Estimates for ideal, clean interfaces

estimated r²SCAN+rVV10 run on Cmcm ZrSi(010) on P4/mbm V3B2(100) finished: work of separation = 4.18 J/m²
estimated r²SCAN+rVV10 run on boron subphosphide (101̄1) covered by dysprosium dihydride (110) (remark: this method failed a lab check: work of separation) finished: work of separation = 2.37 J/m²
estimated r²SCAN+rVV10 run on vanadium aluminum carbide (0001) covered by lanthanum antimonide (100) finished: work of separation = 2.45 J/m²
estimated r²SCAN+rVV10 run on FeNi₃ (100) covered by ScNi₂ (111) finished: work of separation = 4.47 J/m²
estimated r²SCAN+rVV10 run on t-ZrO₂ (001) covered by palladium diselenide (001) finished: work of separation = 0.32 J/m²
estimated r²SCAN+rVV10 run on CuAu (101)/lithium oxide (110) (antifluorite structure) (remark: this method failed a lab check: a work of adhesion's change between two substrates) finished: work of separation = 1.17 J/m²
estimated r²SCAN+rVV10 run on RuAl(110) on Ti2N(110) (anti-rutile structure) (remark: this method has passed no lab check, and failed one on pairs that react) finished: work of separation = 3.63 J/m²
estimated r²SCAN+rVV10 run on Pm-3m Ba3SnO(110) on P6/mmm FeSn(10-10) finished: work of separation = 1.05 J/m²
estimated r²SCAN+rVV10 run on hafnium (0001)/tantalum hemicarbide (0001) (anti-CdI2 structure) (remark: this method has passed no lab check, and failed one on pairs that react) finished: work of separation = 4.77 J/m²
estimated r²SCAN+rVV10 run on I4/mmm Gd2BiO2(001) on Pnnm CrB4(101) finished: work of separation = 2.84 J/m²
estimated r²SCAN+rVV10 run on P-3m1 PdTe2(0001) on R-3m NaInSe2(10-11) (remark: this method failed a lab check: work of separation) finished: work of separation = 0.31 J/m²
estimated r²SCAN+rVV10 run on BaMg₂Sb₂ (0001) covered by sodium (100) (remark: this method failed a lab check: work of separation) finished: work of separation = 0.54 J/m²